Task: estimate the ML-r2SCAN+rVV10 result for Rb2Sc2SnSe6 [C2/m].
Answer: me* 0.7 m_e

Q: What does ML-r2SCAN+rVV10 give for the Nb2HfTe6 bilayer (remark: this method failed a lab check)?
A: The separation energy per unit area is 0.36 J/m^2.

Task: estimate the ML-r2SCAN+U+rVV10 result for the CdCoGeO4(001) surface [Imma].
Answer: ionization energy 5.7 eV

Q: What does ML-DFT-r2SCAN give for Dy5VBi5Se3 [Aea2]?
A: The K0 is 63 GPa.

Task: estimate the ML-DFT-r2SCAN result for the Ca3Ag3Al8(013) surface [Immm].
Answer: vacuum work function 3.7 eV

Task: estimate the ML-r2SCAN with hybrid band edges result for the amorphous Ti0.6Zn0.4O1.16N0.29/GaN interface (remark: a learned potential made the glass; this method failed a lab check).
Answer: band offset CBM(Ti0.6Zn0.4O1.16N0.29) − CBM(GaN) 0.6 eV

Task: estimate the ML-DFT-HSE06 result for YGa4 [Imma].
Answer: predicted energy gap 0.0 eV

Q: What does ML-DFT-r2SCAN give for Zn4Rh7Si6 [Im-3m]?
A: The Drude plasma frequency is 3.2 eV.